Estimated by a model fitted to DFT

- Y2SiO5(001)/CuAu(101) interface: ML-predicted r2SCAN+rVV10 (remark: this method failed a lab check: a work of adhesion's change between two substrates) work of separation (WoS) 0.88 J m⁻²
- F-43m InP(110) on C2/m AlWO4(20-1): ML-predicted r2SCAN+rVV10 work of interfacial separation 0.56 J m⁻²